Machine-learning estimates, not calculations

1. zinc-blende ZnSe, Li occupying one Zn site directly beside the Ba-on-Zn substitution: ML-estimated HSE06 (remark: shallow levels aren't counted) location of ε(0/-1) above the valence band edge 0.14 eV
2. orthorhombic Si2N2O, S replacing a N atom next to an extra, interstitial O atom: surrogate HSE06 (remark: shallow levels aren't counted) transition level for 0/-1 relative to the VBM 2.11 eV